{"formula": "Zr₇U₃SiPt₁₂", "sg": "P2₁/m", "xc": "ML-r2SCAN", "plasma energy [eV]": 1.91}
{"formula": "Cu₃InSe₃S", "sg": "P1̄", "xc": "ML-r2SCAN", "plasma energy [eV]": 2.65}
{"formula": "PdCo₂Nb", "sg": "R3̄m", "xc": "ML-r2SCAN", "plasma energy [eV]": 2.66}
{"formula": "Ru₃PtPdMg", "sg": "Pmm2", "xc": "ML-r2SCAN", "plasma energy [eV]": 4.80}
{"formula": "InPd₃Zr₂", "sg": "P3̄m1", "xc": "ML-r2SCAN", "plasma energy [eV]": 2.93}
{"formula": "Co₄TiSi₂", "sg": "Cmcm", "xc": "ML-r2SCAN", "ħω_p (r²SCAN) [eV]": 2.39}
{"formula": "Zr₃C₂Te", "sg": "P6₃/mmc", "xc": "ML-r2SCAN", "plasma energy [eV]": 3.38}
{"formula": "Ga₃Cd₂Mg₈", "sg": "Cmmm", "xc": "ML-r2SCAN", "plasma energy [eV]": 4.91}
{"formula": "SnHgCu₂Te₂S₂", "sg": "Fmm2", "xc": "ML-r2SCAN+rVV10", "plasma energy [eV]": 0.49}
{"formula": "Ti4B8MoC2", "sg": "Immm", "xc": "ML-r2SCAN", "plasma energy [eV]": 4.34}
{"formula": "RuW₂Ta₂", "sg": "I4/mmm", "xc": "ML-r2SCAN", "plasma energy [eV]": 4.77}
{"formula": "Cu₂Pd₃Si", "sg": "Cmmm", "xc": "ML-r2SCAN", "plasma energy [eV]": 5.41}
{"formula": "Co₄Sc₂MgHf₅Gd₂", "sg": "P3̄m1", "xc": "ML-r2SCAN", "plasma energy [eV]": 2.39}
{"formula": "LaGaAl3", "sg": "I4mm", "xc": "ML-r2SCAN", "plasma energy [eV]": 5.00}
{"formula": "La6OsPdPt2", "sg": "R3", "xc": "ML-r2SCAN", "plasma energy [eV]": 2.07}
{"formula": "Al₄Rh₃MgDy₂", "sg": "P4̄m2", "xc": "ML-r2SCAN", "plasma energy [eV]": 4.42}
{"formula": "Ga₁₀Mn₆ScSr₃", "sg": "P4mm", "xc": "ML-r2SCAN", "plasma energy [eV]": 2.52}
{"formula": "IrYGe", "sg": "P2₁3", "xc": "ML-r2SCAN", "plasma energy [eV]": 2.64}
{"formula": "Ni₈Ru", "sg": "P3̄m1", "xc": "ML-r2SCAN, from the Fermi surface", "⟨ħω_p⟩ [eV]": 5.11}
{"formula": "TiHf₃Si₂Ge₂", "sg": "P2₁/m", "xc": "ML-r2SCAN", "plasma energy [eV]": 2.68}
{"formula": "ZrU3Sn12Pt2Rh6", "sg": "Pn-3m", "xc": "ML-r2SCAN+rVV10", "plasma energy [eV]": 2.18}
{"formula": "AuRh₂Ir₂AgNi₁₄", "sg": "P6₃/mmc", "xc": "ML-r2SCAN", "plasma energy [eV]": 4.00}
{"formula": "TaMnNi2", "sg": "P4/mmm", "xc": "ML-r2SCAN", "plasma energy [eV]": 3.98}
{"formula": "CuCoTm₂SbAsO₂", "sg": "R3m", "xc": "ML-r2SCAN", "plasma energy [eV]": 2.24}